Estimated by a model fitted to DFT

rock-salt MgO, F substituting for O paired with a vacancy left by a missing O atom at nearest-neighbour distance by estimated HSE06 (remark: shallow levels aren't counted) -> transition level above valence band (+2/+1) 3.3 eV
monoclinic HfO2, B on Hf's site next to N on O's site by ML-predicted HSE06 (remark: shallow levels aren't counted) -> ε(+3/+2) above the valence band maximum 1.52 eV